Surrogate-model predictions

Calculations on N-terminated MoN(11−20) with a Be(0001) overlayer with estimated r²SCAN+rVV10 (remark: this method has passed no lab check, and failed one on pairs that react) yield a work of separation of 2.5 J/m².